Values estimated by a neural network for real and hypothetical materials (not simulated directly):

Compound; Space group; Functional; Direct-transition absorption onset at α = 1 × 10⁴ cm⁻¹ [eV]
Zn3BeRb4Br12; P-1; ML-r2SCAN+rVV10 shifted to the HSE06 gap; 4.89
C7H6P2O5; Imm2; ML-r2SCAN+rVV10 shifted to the HSE06 gap; 4.88
MgBi2Te4; R-3m; ML-r2SCAN shifted to the HSE06 gap+SOC; 0.67
ScLaSrO4; Pca21; ML-r2SCAN shifted to the HSE06 gap; 5.60